Machine-learning estimates, not calculations

| formula | method | remark | work of separation [J/m²] |
|---|---|---|---|
| Ca3BiN (110) with a TaRuSb (110) overlayer | ML-estimated r²SCAN+rVV10 | - | 1.15 |
| niobium ditelluride (20-1) with a zirconium monotelluride (10-11) overlayer | ML-estimated r²SCAN+rVV10 | - | 1.4 |
| cubic zinc sulfide (110) with a scandium digermanide (021) overlayer | ML-estimated r²SCAN+rVV10 | this method failed a lab check: work of separation | 0.89 |
| tantalum tetratelluride (100) with a Ta3Al2C (110) overlayer | ML-estimated r²SCAN+rVV10 | - | 1.58 |